crystal, space group, case, functional, remark, result
rhombohedral Ac3TbO6, R-3, (0001) facet, ML-r²SCAN, -, surface energy 0.98 J/m2
hexagonal SrLa2Al6, P6/mmm, (10-11) facet, ML-r²SCAN, -, work function 3.33 eV
tetragonal Ra3ZnF8, I4/mmm, -, ML-r²SCAN, without LO-TO splitting, highest zone-center phonon 396 cm-1
cubic Zr3NbCr2Re2, Im-3m, -, ML-r²SCAN, -, shear modulus 64 GPa